The numbers that follow are not calculations or measurements: all are machine-learned estimates of what the specified method would give. Some random noise has been added.

The short answer is that the ML-estimated r2SCAN best-site segregation energy for the Li_i defect at an interface site in the Nb/Si (110) stack (remark: an idealized interface) is -0.3 eV.
This section concerns Os (0001) on corundum-structured Al₂O₃ (0001) with a sheet density of 5.1e14 sulfur atoms per cm² between them (remark: this method failed a lab check: a work of adhesion's change between two substrates), whose work of separation (relaxed, with the impurity staying on whichever surface gives the lower energy) in ML-estimated r²SCAN+rVV10 is 0.90 J/m^2.
In ML-estimated HSE06, the association energy (neutral defects, isolated defects minus complex) associated with a vacancy of N next to Au on N's site in sinoite (Si2N2O) is 2.1 eV.
In the case of 1L MoS₂ with gallium occupying one Mo site sitting right next to one carbon atom adsorbed on the sheet, the complex binding energy (sum of the two neutral formation energies minus that of the neutral pair) from ML-estimated HSE06 is 2.0 eV.
[ML-estimated r2SCAN] The relaxed interfacial work of separation for Li (110) on ZnO (101̄0) with hydrogen at 5.0 atoms per nm² between them (remark: not checked against measurements) is 1.6 J/m^2.
For the relaxed interfacial work of separation for the Al (111)/AlN (101̄0) interface with manganese at a dose of 4.9e14 cm^-2 (remark: this method failed its lab check), the ML-estimated r²SCAN+rVV10 value is 2.3 J/m^2.
The ML-estimated r2SCAN functional places the interface segregation energy (lowest-energy interface site minus semiconductor bulk site) for substitutional antimony on the Si site at the Hf₀.₆Mg₀.₄O₁.₆/Si (100) interface (remark: an idealized interface; a learned potential made the glass) at -0.47 eV.
Evaluating the relaxed work of separation (impurity left on the energetically preferred surface) for the Sn (100)/tetragonal zirconia-structured ZrO₂ (001) interface with 3.5 atoms of fluorine per square nanometre (remark: this method failed a lab check: a work of adhesion's change between two substrates) with ML-estimated r²SCAN+rVV10 gives about 1.46 J/m^2.
The interfacial segregation energy (energy at the preferred interface site, taking the semiconductor interior as zero) for an extra titanium atom between lattice sites at the buried interface of ScNi₂Ga-covered Si (100) (remark: an idealized interface), according to ML-estimated r2SCAN, is about -1.2 eV.
ML-estimated HSE06 puts the pair binding energy (> 0 is attractive) for neutral pair from neutral constituents for Pt on Ge's site next to interstitial vanadium in zinc-blende SiGe (F-43m, an ordered alloy) at about 1.3 eV.
With ML-estimated r²SCAN+rVV10, the separation energy per unit area (after relaxation, impurity kept on the side that minimizes the energy) for the TiAl (101)/PtCoO₂ (011̄2) interface after the addition of nitrogen at a dose of 2.2e14 cm^-2 (remark: this method has passed no lab check, and failed one on pairs that react) is 3.2 J/m^2.
If ML-estimated HSE06 is used for an O-for-S substitution complexed with interstitial Al (O_S–Al_i) in tungstenite (tungsten disulfide) (P6_3/mmc), the resulting binding energy of the complex (> 0 is attractive) for neutral defects is about 1.0 eV.
The predicted binding energy (positive if they attract) (between neutral defects) for Si on Ga's site next to interstitial vanadium in β-Ga2O3 (C2/m), using ML-estimated HSE06, is -0.5 eV.
The value we adopt for the ML-estimated r2SCAN relaxed separation work (lower of the values for leaving the impurity on the film or on the substrate) of the In (101)-on-MoB₂ (101̄4) interface carrying nitrogen at an areal density of 13.9 nm^-2 (remark: not checked against measurements) is 1.1 J/m^2.
Q: What is the ML-estimated r²SCAN+rVV10 interfacial work of separation (both surfaces relaxed, impurity retained by the one that binds it more strongly) for Ni (001) bonded to bixbyite-structured In₂O₃ (110) with 12.4 fluorine atoms per square nanometre in between (remark: this method failed a lab check: a work of adhesion's change between two substrates)? A: about 0.8 J/m^2.
In this work, the binding energy (positive if they attract) (between neutral defects) for Br on O's site next to interstitial Cr in rutile GeO2 (P42/mnm) at the ML-estimated HSE06 level is about -0.31 eV.
In ML-estimated HSE06, the interstitial binding energy (relative to the existing neutral cluster and a distant neutral interstitial, positive if bound) associated with Ge containing the nitrogen interstitial attached to the dopant-decorated vacancy Sb4V is 0.8 eV.
